Learned estimates of DFT results for real and hypothetical materials.

Crystal & Symmetry & Case & Theory & Remark & Result \\
\hline
Ni6B2P & No. 71 & (100) face & ML-GGA-PBEsol & - & work function 5.02 eV \\
film of V3Pt on Si (110), with interfacial P & - & - & ML-r²SCAN & - & interface energy 0.30 J/m² \\
Sr4MgSi2N6 & No. 70 & antisite Si on the Mg sublattice & ML-HSE & further charges may be stable & transition level above valence band (0/-1) 2.81 eV \\
SrZnS2 & Pca21 & S on Sr's site & ML-HSE & further charges may be stable & transition level above valence band (0/-1) 1.43 eV \\
CuIrO3 & P-1 & - & ML-r²SCAN & without LO-TO splitting & top optical phonon 670 cm⁻¹ \\
GeSiSe3 & No. 12 & - & ML-vdW-DF3-opt2 & - & energy of formation -0.30 eV per atom \\
MgTi2Ru3 & Cccm & (110) surface & ML-r²SCAN & - & work function 4.05 eV \\
CaZn5 & No. 191 & (10-13) face & ML-r²SCAN & - & work function 3.81 eV \\